# Learned estimates of DFT results

## a-HfSiO4/crystalline Ni3TaN4 interface
ML-DFT-r2SCAN results
remark: a learned potential made the glass; this method failed a lab check
effective gate work function φm,eff: 4.53 eV

## a-Al2O3/crystalline W3Tc interface
ML-DFT-r2SCAN results
remark: a learned potential made the glass; this method failed a lab check
effective gate work function φm,eff: 4.49 eV

## a-Al2O3/Re3Ta interface
ML-DFT-r2SCAN results
remark: a learned potential made the glass; this method failed a lab check
effective gate work function φm,eff: 4.09 eV

## a-ZrO2/crystalline V3MoN4 interface
ML-DFT-r2SCAN results
remark: a learned potential made the glass; this method failed a lab check
effective gate work function φm,eff: 3.83 eV

## Re3Sr on amorphous Al2O3
ML-DFT-r2SCAN results
remark: a learned potential made the glass; this method failed a lab check
effective gate work function φm,eff: 3.25 eV

## a-HfSiO4/crystalline Hf3AlC4 interface
ML-DFT-r2SCAN results
remark: a learned potential made the glass; this method failed a lab check
effective gate work function φm,eff: 3.98 eV

## a-ZrO2/GaPb interface
ML-DFT-r2SCAN results
remark: a learned potential made the glass; this method failed a lab check
effective gate work function φm,eff: 4.09 eV

## crystalline TaZr on amorphous HfO2 with 2 O/nm² between them
ML-DFT-r2SCAN results
remark: a learned potential made the glass; this method failed a lab check
effective gate work function φm,eff: 3.64 eV